{"compound": "bilayer CoC2N2O2", "method": "ML-r2SCAN+rVV10", "remark": "this method failed a lab check", "work of separation [J m⁻²]": 0.319}
{"compound": "a-TiO2-SrO (molar ratio 80:20)", "method": "ML-r2SCAN", "remark": "a learned potential made the glass", "low-frequency dielectric constant": 25.6}